Learned estimates of DFT results for possibly hypothetical materials (not simulated directly)

At the ML-r2SCAN level, orthorhombic Sc₆Hf₅C₈N (No. 59) shows a shear modulus of 139 GPa.